Predictions of a model fitted to DFT for real and hypothetical materials (not simulated directly):

ML-r2SCAN+rVV10 run on As in P63/mmc, dilute Au impurity finished: solution energy relative to the elemental solute = 0.73 eV
ML-r2SCAN+rVV10 run on CsRbHgSnTe4(310) surface in P-42c finished: surface energy = 0.33 J/m²
ML-r²SCAN run on Cs4Sb2IBr2Cl9 in I-4m2 finished: predicted band gap = 0.08 eV
ML-r2SCAN+rVV10 run on PdAg2 in C2/m finished: formation enthalpy = -0.06 eV/atom